Every entry in this file is a machine-learned estimate of what the listed functional would return, not a calculated or measured result. Some random noise has been added.

Next is one Sc atom in an interstitial position and a vacant Zn site in adjacent positions in the InGaZnO4 lattice, where estimated HSE06 puts the pair stabilization energy (energy saved by combining two neutral defects into a neutral complex) at 8.07 eV.
Based on estimated HSE06, the neutral-pair binding energy for Re substituting for Hf in the first coordination shell of an extra Hf atom between lattice sites in monoclinic HfO2 is estimated at 6.3 eV.
For In(101) bonded to RuO2(110) (rutile structure) with 9.2e14 Cl atoms per square centimetre in between (remark: not checked against measurements), estimated r2SCAN gives the relaxed work of separation as 1.12 J/m².
At the estimated r2SCAN+rVV10 level, the relaxed film-substrate work of separation for an interface holding 1.1e15 N atoms per square centimetre between Cu(111) and ZnTiO3(0001) (ilmenite structure) (remark: this method failed a lab check: a work of adhesion's change between two substrates) is 0.5 J/m2.
The short answer is that the estimated HSE06 sequential binding energy (energy with which the preformed neutral cluster holds one further neutral interstitial) for the defect in germanium made by adding one Co atom in an interstitial position to a dopant-vacancy complex of composition P2V is 3.83 eV.
Note that the estimated r2SCAN+rVV10 relaxed work of separation for the Ir(001)/ReO3(110) (rhenium trioxide structure) stack with 13.5 atoms/nm² of F between the layers (remark: this method has passed no lab check, and failed one on pairs that react) is 1.4 J/m2.
Q: What is the estimated HSE06 complex binding energy (sum of the two neutral formation energies minus that of the neutral pair) for the first-neighbour pair formed by Ag at an interstitial site and a single C interstitial in monoclinic HfO2? A: about 2.2 eV.
Q: What is the estimated HSE06 attachment energy (one extra neutral interstitial joining a neutral cluster, positive if bound) for a single S3V defect in Ge (Fd-3m) after capturing an interstitial Na atom? A: about 2.2 eV.
The estimated HSE06 result for the pairing energy (isolated neutral defects minus neutral pair, positive if bound) of a single Fe atom replacing La and Si substituting for La in adjacent positions in the La2O3 lattice is 1.3 eV.
Note on F at an interstitial site held at the dopant-decorated vacancy S4V in germanium: trapping energy (energy released when the neutral cluster binds one more neutral interstitial) with estimated HSE06 is about 1.4 eV.
In estimated r2SCAN, the interfacial segregation energy associated with the Nb_i defect at the interface of amorphous Si0.9Ge0.1O2 on Si(001) (remark: an idealized interface; a learned potential made the glass) is about -0.50 eV.
Based on estimated r2SCAN+rVV10, the relaxed work of adhesion for a layer of Au(111) on a substrate of corundum-type Ga2O3(11-20) with C at an areal density of 11.7 nm^-2 sandwiched between them (remark: this method failed a lab check: a work of adhesion's change between two substrates) is estimated at 0.7 J/m².
The estimated HSE06 functional places the neutral complex binding energy for the Si-on-O substitution immediately neighbouring a single Pd atom replacing Al in α-Al2O3 at 3.7 eV.
Density functional theory with estimated HSE06 puts the binding energy (separated minus paired, all defects neutral) for O on the N sublattice immediately neighbouring a single Zn interstitial in bulk hexagonal BN at about 2.1 eV.
For the interfacial segregation energy (energy at the preferred interface site, taking the semiconductor interior as zero) of one Mg atom in place of a host Si atom at the interface of Si(110) with an overlayer of CaGe (remark: an idealized interface), estimated r2SCAN yields -3.0 eV.
Based on estimated r2SCAN+rVV10, the relaxed film-substrate work of separation for a film of In(101) on molybdenum disilicide-type WSi2(001) with 8.5 atoms/nm² of S at the interface (remark: this method has passed no lab check, and failed one on pairs that react) is estimated at about 1.0 J/m2.
